Predictions of a model fitted to DFT for known or invented materials (not simulated directly).

Calculations on CdBe4Y14Te9 (space group No. 156) with ML-r2SCAN+rVV10 yield a shear elastic modulus of 40.5 GPa. With ML-DFT-r2SCAN, we obtain for KSc(BiO4)2 (space group C2/m) an effective hole mass of 3.3 m_0.